A fitted model's guesses for materials that may not exist (not calculations):

- Cs3AlAsNO8 (space group P1): ML-hybrid DFT (HSE06) optical dielectric constant 2.41
- zinc silicon arsenide (space group No. 122), titanium substituting for silicon: an ML model of the study of a defect (r²SCAN, against HSE06's band edges) (remark: further charges may be stable) defect formation energy E$_{f}$ (E$_{F}$ at midgap, most favorable chemical potentials) 1.16 eV
- InSb–In$_{0.625}$Al$_{0.375}$As$_{0.6875}$Sb$_{0.3125}$ heterointerface on In$_{0.625}$Al$_{0.375}$As(001): ML-HSE06 + SOC (remark: this method failed a lab check) valence band offset (InSb relative to In$_{0.625}$Al$_{0.375}$As$_{0.6875}$Sb$_{0.3125}$) 0.89 eV
- Mn$_{8}$TiSi$_{15}$O$_{40}$ (space group No. 2): ML-r²SCAN+U estimated VBM–CBM gap 2.25 eV
- InBi–β-Ga$_{2}$O$_{3}$ (100) interface: ML-DFT (r2SCAN) interfacial energy γ 0.93 J/m2
- ordered Mg$_{0.8}$Zn$_{0.2}$O (space group No. 12), zinc–magnesium anti-site defect pair, charge: 0: ML-DFT (r2SCAN) close anti-site pair energy 0.00 eV
- Be$_{15}$Al$_{2}$Sn$_{15}$P$_{32}$ (space group No. 81): ML-LAK formation energy -0.31 eV/atom
- K(110) on Hf-ended SrHfO3(010) (orthorhombic perovskite structure): ML-r²SCAN+rVV10 with HSE06 band edges n-SBH 0.78 eV
- Tl$_{8}$InBi$_{5}$As$_{2}$ (space group No. 5): ML-r²SCAN+rVV10 formation energy 0.02 eV/atom
- hexagonal Os (0001) on top of trigonal SiO$_{2}$ (01$\bar{1}$1): ML-r²SCAN+rVV10 (remark: this method failed a lab check) interface separation energy 1.62 J/m2
- Ba$_{4}$Bi$_{2}$O (space group No. 107), potassium substituting for barium, optimal growth conditions for forming the defect: ML-r²SCAN+rVV10 with HSE06 band edges (remark: further charges may be stable) E$_{form}$ (E$_{F}$ at midgap) -0.04 eV
- Rb$_{4}$Hg$_{3}$Te$_{6}$Rh$_{6}$Se$_{12}$ (space group No. 2): ML-DFT (r2SCAN) bulk elastic modulus 35.0 GPa
- AgMnTeO$_{6}$ (space group No. 5): ML-r²SCAN+U average electron effective mass 1.74 mₑ
- melt-quenched amorphous Sn$_{0.48}$Al$_{0.43}$In$_{0.09}$O$_{1.74}$: ML-DFT (r2SCAN) (remark: a learned potential made the glass) dielectric constant κ (static) 12.5
- La$_{3}$AlN (space group No. 194), interstitial nitrogen diffusion, path: the easiest: ML-r²SCAN on a learned potential's paths migration energy 0.86 eV
- Li4Ca3Ge2N6 (space group C2/m): ML-DFT (r2SCAN) formation energy -0.79 eV/atom
- Ce$_{2}$AgS$_{4}$ (space group No. 43), (110) surface plane: ML-RPBE *CO adsorption energy ΔE from RPBE -0.48 eV
- LiS$_{2}$ (space group No. 14), (010) surface plane: an ML model of the study of adsorption in HSE06 (starting from r²SCAN+rVV10's structures) HSE06 adsorption energy of CO -0.21 eV
- melt-quenched amorphous Si$_{0.66}$Sr$_{0.34}$O$_{x}$N$_{y}$ (N/(N+O) = 0.29): ML-DFT (r2SCAN) (remark: a learned potential made the glass) formation energy -2.50 eV/atom
- R-3m KNdS2(0001) on P63/mmc GaS(0001): ML-r²SCAN+rVV10 (remark: this method failed a lab check) interface separation energy 0.17 J/m2
- BaPbF$_{4}$ (space group No. 129): ML-r²SCAN and r²SCAN+rVV10 optical dielectric constant 2.88
- Pb$_{0.5}$Ba$_{0.5}$ZrO$_{3}$–PbSnO$_{3}$ heterointerface on KNbO$_{3}$(001): an ML model of a dielectric-dependent hybrid + SOC (remark: this method failed a lab check) valence band offset (Ba$_{0.5}$Pb$_{0.5}$ZrO$_{3}$ relative to PbSnO$_{3}$) 0.23 eV
- SrB$_{2}$S$_{6}$ (space group No. 64): ML-DFT (r2SCAN) m$_{h}$* 1.06 mₑ
- cubic AlSb (110)/cubic BaO (100) heterojunction: ML-r²SCAN+rVV10 with HSE06 band edges valence band offset (AlSb relative to BaO) 1.91 eV